Machine-learning estimates, not calculations

We ran ML-estimated r2SCAN+rVV10 on monoclinic bismuth vanadate (010) covered by NiSi₃P₄(100) and found that its work of separation is 0.96 J/m².

We ran ML-estimated r2SCAN+rVV10 on rubidium auride (100) covered by silver indium telluride (001) and found that its work of separation is 0.84 J/m².

When thallium bromide (110) covered by barium magnesium niobate (0001) is calculated with ML-estimated r2SCAN+rVV10, the work of separation is 0.93 J/m².

We ran ML-estimated r2SCAN+rVV10 on P63/mmc V2AlC(0001) on I-42d ZnCN2(110) (remark: this method failed a lab check: work of separation) and found that its work of separation is 2.2 J/m².